Surrogate-model predictions

P63/mmc Pt2Si3(10-10) covered by Cmmm BiTi8O7(010); ML-estimated r2SCAN+rVV10; W_sep 1.7 J/m2
Pna21 magnesium germanium nitride (010) covered by Pnma platinum monogermanide (001); ML-estimated r2SCAN+rVV10 (remark: this method failed a lab check: work of separation); W_sep 2.2 J/m2
I4/mmm SrGa4(112) on P42/mnm TiO2(110); ML-estimated r2SCAN+rVV10 (remark: this method failed a lab check: work of separation); W_sep 1 J/m2
Fm-3m Au(100) on Pbcn AlTaO4(010); ML-estimated r2SCAN+rVV10 (remark: this method failed a lab check: work of separation); W_sep 0.8 J/m2
R-3m Ba3Nb2O8(0001) covered by P3121 IrGe4(0001); ML-estimated r2SCAN+rVV10 (remark: this method failed a lab check: work of separation); W_sep 0.7 J/m2
P63mc indium nitride (11-20) covered by Pnma molybdenum trioxide (100); ML-estimated r2SCAN+rVV10; W_sep 0.4 J/m2
Fm-3m palladium(100) covered by C2/m Pt3Si(110); ML-estimated r2SCAN+rVV10; W_sep 3.6 J/m2
Pm-3m ZrRh3(110) covered by Pm-3m LaPb3(110); ML-estimated r2SCAN+rVV10; W_sep 3.1 J/m2
R-3 La4Ti3O12(10-14) on F-43m ZnS(100); ML-estimated r2SCAN+rVV10; W_sep 1.3 J/m2
R-3m KNdS2(10-14) covered by P63/mmc tantalum disulfide (0001); ML-estimated r2SCAN+rVV10 (remark: this method failed a lab check: work of separation); W_sep 0.5 J/m2
Cmcm SrSn(001) covered by I4/mcm dicobalt boride (101); ML-estimated r2SCAN+rVV10; W_sep 2.1 J/m2
I-42d zinc cyanamide (100) covered by Pnma chrome carbide (001); ML-estimated r2SCAN+rVV10 (remark: this method failed a lab check: work of separation); W_sep 1.5 J/m2
Pm-3m praseodymium hexaboride (111) covered by Cmcm CaTi2O4(010); ML-estimated r2SCAN+rVV10; W_sep 1.8 J/m2
C2/c Ta6S(10-1) covered by Pm-3m TiRu(110); ML-estimated r2SCAN+rVV10; W_sep 4.1 J/m2
Pnma cobalt monoboride (210) covered by P6422 tantalum disilicide (10-10); ML-estimated r2SCAN+rVV10; W_sep 3.6 J/m2
R3m Sb2TeSe2(0001) covered by P63/mmc tungsten diselenide (0001); ML-estimated r2SCAN+rVV10; W_sep 0.3 J/m2